Estimates from a network trained on simulations (not simulated directly)

ML-r2SCAN predicts that tetragonal Ir4Pt5 (I4/mmm) has a plasma frequency of 6.69 eV. ML-r2SCAN predicts that tetragonal LaPdGa3 (I4mm) has a plasma frequency of 5.15 eV. ML-r2SCAN+rVV10 predicts that orthorhombic Sr6V3O (Cmc2_1) has a plasma frequency of 1.28 eV. ML-r2SCAN predicts that monoclinic CoPd4Pt (C2/m) has a plasma frequency of 5.45 eV. ML-r2SCAN predicts that trigonal CaLa2ErMg4Ni2 (P3m1) has a plasma frequency of 2.85 eV. ML-r2SCAN predicts that monoclinic SrScGe (C2/m) has a plasma frequency of 1.52 eV. ML-r2SCAN predicts that tetragonal BaSc2Pt3 (P4/mmm) has a plasma frequency of 5.07 eV. ML-r2SCAN predicts that cubic Ru5Re24 (I-43m) has a plasma frequency of 2.24 eV.